These calculated values have been blurred a little, so none is exact.

Next is GeTe(111) (Fm-3m) grown on BaSnF6(11-20) (R-3), where approximate r2SCAN+rVV10 puts the separation work at about 0.53 J/m^2.
With approximate r2SCAN+rVV10 with HSE06 band edges, the conduction-band edge of Si2N2O above that of C for Cmc21 Si2N2O(110) on Fd-3m C(100) is about -0.36 eV.
The Eb for Mg_Zr²⁻ + Si_Zr⁻ → (Mg_Zr-Si_Zr)³⁻ (energy released on pairing) obtained with approximate r²SCAN for the Mg_Zr–Si_Zr pair in m-O2Zr (remark: some electrons of Mg_Zr–Si_Zr(-3) may be the host's own) is -0.02 eV.
The approximate r2SCAN+rVV10 with HSE06 band edges prediction for the hole injection barrier of the LiZn(110) (Fd-3m)/CuI(110) (F-43m) interface (remark: this method failed a lab check: a barrier's change between two metals on one substrate) is 1.77 eV.
Q: What is the approximate r²SCAN E_rel (lowest found at r = 4.9 Å, q = +2, zero at the nearest pair) for the Se_P–Si_In pair in InP? A: about -0.30 eV.
For a system consisting of the In0.25Ga0.75N-on-GaN(0001) heterointerface, the approximate r²SCAN conduction-band edge of In0.25Ga0.75N above that of GaN is -0.50 eV.
The approximate r2SCAN+rVV10 with HSE06 band edges result for the conduction-band edge of As2Te3 above that of B4C of the As2Te3(100) (C2/m)/B4C(010) (Cm) interface is about -0.81 eV.
According to approximate r2SCAN+rVV10 with HSE06 band edges, the valence-band edge of HfS3 above that of BeTe for the HfS3(001) (P2_1/m)/BeTe(110) (F-43m) interface equals about -1.10 eV.
The approximate HSE06 with spin–orbit coupling number for the valence-band edge of GaSb above that of In0.125Ga0.875Sb of a GaSb/InxGa1−xSb (x = 0.125) heterostructure on a (001) GaSb substrate is -0.17 eV.
The metastable trap depth Ec − Et (2−/3−) for the B_Si–Ge_Si pair in alpha-quartz O2Si (P3_221) (remark: the host may rearrange around B_Si–Ge_Si(-3); some electrons of B_Si–Ge_Si(-3) may be the host's own; B_Si–Ge_Si(-3) may not be converged), according to approximate HSE, is 1.47 eV.
If you need the Eb for neutral defects (energy released on pairing) for the Sn_In–F_i pair in c-In2O3 (remark: F_i can rearrange into a lower defect), approximate HSE gives about 1.67 eV.
At the approximate r²SCAN level, the relative solute energy in bulk Si0.75Ge0.25 (solute in bulk Si taken as zero) for Sb in place of Ge or Si at the interface of Si0.75Ge0.25 on Si(001) (1.69×10¹⁴ per cm²) (remark: the alloy is an ordered stand-in) is about -0.11 eV.
